* α-Pt2Si(101)/orthorhombic NiSi(001) stack: ML-r²SCAN+rVV10 (remark: this method failed a lab check) W_sep 2.92 J m-2
* Ba3RuP3 (barium ruthenium phosphide) (space group Pnma, No. 62), Ru_P + P_Ru antisite pair, charge: 0: ML-r²SCAN antisite pair formation energy (nearby sites) 2.39 eV